Learned estimates of DFT results for known or invented materials (not simulated directly)

We ran ML-hybrid DFT (HSE06) on Sr2ScNO6 (C2/m, No. 12) and found that its estimated band gap is 3.95 eV.
When Al2CoCuS4 (P-1, No. 2) is calculated with ML-r2SCAN+rVV10, the estimated band gap is 0.73 eV.
When BaLaSe2 (P4/mmm, No. 123) is calculated with ML-DFT (r2SCAN), the ΔH_f is -2.27 eV atom⁻¹.
We ran ML-HSE06 with spin-orbit coupling where it matters on C14H14S2 (P21, No. 4) (carriers: both) and found that its conduction-band effective mass is 3.4 m₀.